# Approximate values from a learned model for known or invented materials (not simulated directly)

Calculations on GePb₂S₃ (Immm, #71) with ML-r2SCAN+rVV10 yield a CBM effective mass of 0.19 m_0.
Calculations on CuNbF₄ (Pnc2, #30) with ML-r2SCAN+rVV10 yield a B0 of 37 GPa.
With ML-r2SCAN with HSE06 band edges, we obtain for phosphorus replacing nitrogen (P_N) in In₅ScN₆ (C2/m, #12) (in the growth that favours it most) (remark: further charges may be stable) a defect formation energy at mid-gap of 2.5 eV.
Calculations on Na₂CoSe₂ (Ibam, #72) with ML-r2SCAN+rVV10 yield an enthalpy of formation of -0.9 eV/atom.
With ML-r2SCAN meta-GGA, we obtain for Zr2VGa4B6Rh6 (P4/mmm) a plasma frequency of 3.1 eV.
Calculations on a-Ti-B-O (cation ratio Ti:B = 85:15) with ML-r2SCAN meta-GGA (remark: a learned potential made the glass) yield a static k value of 26.
With ML-r2SCAN meta-GGA, we obtain for Ta on top of InAlAs₂ (001) an interface energy of 0.3 J/m2.
Calculations on CaSiAs₂S₆ (P1̄, #2) with ML-r2SCAN meta-GGA yield a r2SCAN electronic dielectric constant of 5.5.
Calculations on C₁₂H₁₈Co₃N₄O₁₈ (P1̄, #2) with ML-r2SCAN+U+rVV10 yield an enthalpy of formation of -0.8 eV/atom.
Calculations on Ba₂TmInSe₅ (Cmc2₁, #36) with ML-r2SCAN+rVV10 yield an enthalpy of formation of -1.9 eV/atom.
With ML-r2SCANh, we obtain for Li₂CdSnS₄ (I4̄2m, #121) an enthalpy of formation of -1.0 eV/atom.
With ML-r2SCAN+rVV10 with HSE06 band edges, we obtain for P21/m V2O5(001) on P212121 BeO2H2(001) a valence-band edge of the film above that of the substrate of -0.8 eV.
With ML-r2SCAN+rVV10, we obtain for C6H16BrN (P21) an enthalpy of formation of -0.2 eV/atom.
With ML-r2SCAN+U, we obtain for AgNbO3 (Fd-3m) a predicted band gap of 2.1 eV.
Calculations on Mo2S3 on 6H-SiC(000-1) with ML-r2SCAN meta-GGA yield an interface energy of 1.7 J/m2.
With ML-r2SCAN+rVV10, we obtain for KIn2Sb2 (R-3m) an enthalpy of formation of -0.3 eV/atom.